Machine-learning estimates, not calculations

| formula | theory | remark | work of separation [J/m2] |
|---|---|---|---|
| ScSb(100) on ZrSiO4(110) | estimated r2SCAN+rVV10 | this method failed a lab check: work of separation | 0.61 |
| Cu(110) on BaMg2Sb2(0001) | estimated r2SCAN+rVV10 | this method failed a lab check: work of separation | 1.76 |
| Yb(100) on Cs2PbCl6(100) | estimated r2SCAN+rVV10 | this method failed a lab check: work of separation | 1.98 |
| Co2MnAl(100) on SmRh(100) | estimated r2SCAN+rVV10 | - | 4.28 |
| MoN(10-10) on Ni3S2(10-11) | estimated r2SCAN+rVV10 | - | 1.98 |
| hexagonal ZnS(0001)A [4H polytype] on trigonal Pr2O3(0001) | estimated r2SCAN+rVV10 | - | 1 |
| P6/mmm ZrB2(11-20) on R-3m Y2C(10-14) | estimated r2SCAN+rVV10 | - | 2.87 |
| In(101) on MoSi2(101) | estimated r2SCAN+rVV10 | - | 1.61 |
| hexagonal Co(0001) on K3P(0001) | estimated r2SCAN+rVV10 | this method failed a lab check: work of separation | 0.7 |
| I4/mcm Pt3Ge(112) on Pnma GeSe(001) | estimated r2SCAN+rVV10 | this method failed a lab check: work of separation | 1.2 |
| Nb(110) on GeS(100) | estimated r2SCAN+rVV10 | this method failed a lab check: work of separation | 2.96 |
| Ru(0001) on GaF3(0001) | estimated r2SCAN+rVV10 | this method failed a lab check: work of separation | 1.84 |